## Zn48Pt2RhAu6 (P-62m, #189)
ML-DFT-r2SCAN results
unscreened Drude plasma energy: 5.7 eV

## ScZr3Hf2 (Pnma, #62)
ML-DFT-r2SCAN results
unscreened Drude plasma energy: 2.8 eV

## BaLa2Cu9 (R-3m)
ML-DFT-r2SCAN results
unscreened Drude plasma energy: 3.1 eV

## Tm2LiSb (P4/mmm, #123)
ML-r²SCAN+rVV10 results
unscreened Drude plasma energy: 4.0 eV

## SrCdSb2 (I4/mmm, #139)
ML-r²SCAN+rVV10 results
unscreened Drude plasma energy: 3.8 eV

## Ta2B5Pt (Pbam, #55)
ML-DFT-r2SCAN results
unscreened Drude plasma energy: 4.1 eV

## InNiCu2 (P4/mmm, #123)
ML-DFT-r2SCAN results
unscreened Drude plasma energy: 6.7 eV

## NbCo4Ir (F-43m, #216)
ML-DFT-r2SCAN results
unscreened Drude plasma energy: 2.9 eV

## RuZnGa2 (Fm-3m, #225)
ML-DFT-r2SCAN results
unscreened Drude plasma energy: 6.5 eV

## HfNiRuIn (F-43m, #216)
ML-DFT-r2SCAN results
unscreened Drude plasma energy: 4.2 eV

## CaGa2Sb (P21/m, #11)
ML-DFT-r2SCAN results
unscreened Drude plasma energy: 4.1 eV

## AuSn4Se8 (R-3m, #166)
ML-r²SCAN+rVV10 results
unscreened Drude plasma energy: 2.6 eV

## BaCaIr4 (F-43m, #216)
ML-DFT-r2SCAN results
unscreened Drude plasma energy: 3.1 eV

## Y4Si2In5 (P2/m, #10)
ML-DFT-r2SCAN results
unscreened Drude plasma energy: 3.7 eV

## Au7ZnIn2Ga2 (I4/mmm)
ML-DFT-r2SCAN results
unscreened Drude plasma energy: 6.4 eV

## Ba5Sr4Ca2Ir2 (P2/m, #10)
ML-DFT-r2SCAN results
unscreened Drude plasma energy: 1.8 eV